Approximate values from a learned model for known or invented materials (not simulated directly)

ML-r2SCAN meta-GGA gives ZnCa3Sr (P2_1/m) (remark: probably metallic, and in good metals electrons carry most of the heat) a minimum lattice thermal conductivity of 0.351 W/mK.

ML-r2SCAN+rVV10 gives C14H18I3OP (Cmc2_1) a density of states effective mass for electrons of 5.9 m₀.

ML-r2SCAN meta-GGA gives Pd3La4Ge (R-3m) an ε1 at 633 nm of 0.3.

ML-r2SCAN+rVV10 predicts that Ru2ScSb (Fm-3m) has a Fermi-level density of states of 0.0273 per eV per atom.

ML-r2SCAN meta-GGA predicts that Sr3Se4 (Pbam) has a polaronic binding energy of a hole of 58 meV.

ML-r2SCAN+rVV10 gives Na4BeCdSn2Se4S4 (P-1) a widest phononic band gap of 109 cm-1.

ML-r2SCAN meta-GGA gives Sn2MgF6 (P2_1/c) an αel of 12.7 Å³ per formula unit.

ML-r2SCAN+rVV10 shifted to the HSE06 gap predicts that AlCdTe2 (P-6m2) has an ordinary refractive index at 589 nm of 3.13.

ML-r2SCAN meta-GGA gives InMgPd6 (Fm-3m) a ρ_calc of 10.3 g/cm3.

ML-r2SCAN meta-GGA predicts that Y3Zr4Pt3Rh (R-3m) has a crystal binding energy relative to isolated atoms of 6.15 eV/atom.

ML-r2SCAN meta-GGA predicts that SrB2RuGa4 (R-3m) has a reflectance at the local minimum of the reflection spectrum of 39.3 %.

ML-r2SCAN meta-GGA predicts that CoTa3B5 (P-62c) has a Pugh's ductility index (B/G) of 1.44.

ML-r2SCAN meta-GGA predicts that CuNb3C (Cmcm) has a N(EF) including spin-orbit coupling of 0.71 per eV per atom.

ML-r2SCAN+rVV10 gives Ru5Rb4Cs6I15Cl10F5 (P1) a VB1–VB2 splitting in the spin channel of the VBM of 0.112 eV.

ML-r2SCAN meta-GGA gives Al3Nb2Dy2 (P6/mmm) an absorptive part of the interband relative permittivity at 1.25 eV of 33.7.

ML-r2SCAN+rVV10 gives Hg4NaSbTe3 (I-4c2) a magnetic moment of 0.000 Bohr magnetons per atom.

ML-r2SCAN meta-GGA gives Ir3FeCa2 (R-3m) a ρλ figure of merit along the worst transport axis of 21.5 ×10⁻¹⁶ Ω m².

ML-r2SCAN meta-GGA gives PbCuZnO3 (P1) a frequency of the highest phonon mode of 634 cm-1.

ML-r2SCAN with HSE06 band edges gives the point defect Si(B) in Sr2BN2F (Pnma) (remark: further charges may be stable) a (0/-) defect level below the bottom of the conduction band of 1.79 eV.

ML-r2SCAN+rVV10 gives an Ir(111)/V6C5(0001) junction a work function of Ir minus that of V6C5 of 0.28 eV.

ML-r2SCAN with spin–orbit coupling predicts that AlCuBaSe3 (P2_1/m) has a valence-band spin-splitting coefficient α of 0.0000 eV Å.

ML-r2SCAN meta-GGA predicts that Co4AlCaGe3 (P-4m2) has a crystal binding energy relative to isolated atoms of 4.26 eV/atom.

ML-r2SCAN meta-GGA gives Co3Au2Ga8 (Cmmm) a magnetic moment of 0.000 Bohr magnetons per atom.

ML-r2SCAN meta-GGA gives ScGa6 (P4/mmm) a crystal binding energy relative to isolated atoms of 3.24 eV/atom.

ML-r2SCAN meta-GGA predicts that Rh2Sn2Ga11TaMg12 (P3m1) has a R(450 nm) of 63.8 %.

ML-r2SCAN meta-GGA gives TiPtPuTe5 (Cmc2_1) a magnitude of the spin polarisation of the Fermi-level density of states of 7.5 %.

ML-r2SCAN meta-GGA gives the point defect V(Sr)[0] in SrAsS (Pnma) (Sr-rich limit) a formation energy of the unrelaxed defect of 5.8 eV.

ML-r2SCAN meta-GGA predicts that Y2CoCu (P-31m) has a wavelength of the reflectance dip of 480 nm.

ML-r2SCAN meta-GGA gives AuCu2Sc2Sr (Cm) a R(633 nm) of 54.6 %.

ML-r2SCAN meta-GGA predicts that the (101) Al4CeBa8O16 surface (I4/mmm) has a direction-averaged surface stress (tensile positive) of 0.61 N/m.

ML-r2SCAN meta-GGA gives LaMg2Pd (Fm-3m) a second-order elastic constant C12 of 46 GPa.

ML-r2SCAN meta-GGA predicts that GeIr5 (Cmmm) has an E of 402 GPa.